ML-r²SCAN+D3 predicts that a-Ge0.26Si0.12S0.62 (remark: a learned potential made the glass) has a per-atom formation energy of -0.39 eV per atom.